Machine-learning estimates, not calculations

Pm-3m Cu3Au(110) on P-4m2 HgCdTe2(100) [zincblende (110)] | ML-r2SCAN+rVV10 (remark: this method failed a lab check: work of separation) | separation work: 1.45 J/m²